Estimates for ideal, clean interfaces

- C2/m Al2O3(100) on Pnnm FeSe2(101): estimated r2SCAN+rVV10 ideal work of separation 0.39 J/m²
- P21/m TaS3(10-2) on Cmcm Hf3AlN(021): estimated r2SCAN+rVV10 ideal work of separation 2.88 J/m²
- TmMg(110) (Pm$\bar{3}$m) on top of NbN(10$\bar{1}$0) (P$\bar{6}$m2): estimated r2SCAN+rVV10 ideal work of separation 3.26 J/m²
- TiC(100) (Fm$\bar{3}$m) on top of Cu$_3$Ge(001) (Pmmn): estimated r2SCAN+rVV10 ideal work of separation 2.11 J/m²
- LaInO$_3$(010)/W(110) interface: estimated r2SCAN+rVV10 (remark: this method failed a lab check: a work of adhesion's change between two substrates) ideal work of separation 2.87 J/m²
- CuSe$_2$(010) (Pnnm) on top of MoO$_3$(100) (Pnma): estimated r2SCAN+rVV10 (remark: this method failed a lab check: work of separation) ideal work of separation 0.23 J/m²
- CaSnO$_3$(010) (Pnma) on top of Al$_2$O$_3$(0001) (R$\bar{3}$c): estimated r2SCAN+rVV10 ideal work of separation 2.36 J/m²
- HfGeO$_4$(112)/CuZn(110) interface: estimated r2SCAN+rVV10 (remark: this method failed a lab check: a work of adhesion's change between two substrates) ideal work of separation 1.54 J/m²